Surrogate-model predictions

ZnSe, mobile interstitial Ti with charge +4, zinc-blende
functional: ML-estimated r2SCAN
long-range migration barrier: 1.81 eV

anatase TiO2 [I41/amd], Sr on Ti's site next to Y on Ti's site
functional: ML-predicted HSE06
complex binding energy for total charge -3: -0.2 eV